Estimated by a model fitted to DFT

When the nearest-neighbour pair of an extra Al atom between lattice sites and a single Sn atom replacing Al in α-Al2O3 [R-3c] is calculated with surrogate HSE06 (remark: shallow levels aren't counted), the transition level above valence band (+4/+2) is 3.54 eV.